Machine-learning estimates, not calculations

Within estimated DFT-HSE06, the V(Sr)–Hf(Sr) complex in antiferrodistortive TiSrO3 is found to have an Eb for Hf(Sr)⁺² + V(Sr)⁰ → (Hf(Sr)–V(Sr))⁺² (energy cost of separating the pair) of 0.22 eV.
Within ML-DFT-HSE06, Cl on C's site next to interstitial N in 4H-SiC in P63mc is found to have an Eb for Cl(C)⁺² + N(i)⁻¹ → (Cl(C)–N(i))⁺¹ (energy cost of separating the pair) of 2.05 eV.
The Ti(Hf)–S(O) complex in o-HfO2 in No. 29 was studied in ML-estimated DFT-HSE06, where its Eb for neutral pair from neutral constituents (energy cost of separating the pair) equals 0.79 eV.
The Si(Ga)–Lu(Ga) complex in GaSb-I was studied in surrogate DFT-HSE06, where its Eb for neutral pair from neutral constituents (energy cost of separating the pair) equals 0.06 eV.
Within ML-DFT-HSE06, the Li(i)–P(Si) complex in diamond cubic Si (remark: shallow levels aren't counted) is found to have a (0/+2) level relative to the valence band maximum of 0.87 eV.
Within ML-DFT-HSE06, the Se(S)–Se(S) complex in 2H-WS2 in No. 194 is found to have an Eb for EF at the CBM (energy cost of separating the pair) of -0.1 eV.
Within ML-DFT-HSE06, Cl on O's site next to Se on O's site in alpha-Al2O3 in R-3c is found to have an Eb for Cl(O)⁺¹ + Se(O)⁰ → (Cl(O)–Se(O))⁺¹ (energy cost of separating the pair) of 0.37 eV.
Within ML-DFT-HSE06, the Co(i)–Ga(Al) complex in 2H-AlN (remark: shallow levels aren't counted) is found to have a (+1/+2) level relative to the valence band maximum of 1.63 eV.